crystal  space group  case  method  median free path (heat carriers) [nm]
TePPbO6  Pmmn  at 300 K  ML-r²SCAN  6
ThMn2S2O2  P3  at 300 K  ML-r²SCAN  32
Rb3Gd(BO3)2  P21/c  at 300 K  ML-r²SCAN  5
SrHgSiS<sub>4</sub>  #34  at 300 K  ML-r²SCAN  17